Zn3SeS2 (space group Imm2, #44) / ML-DFT-r2SCAN / bulk modulus 73 GPa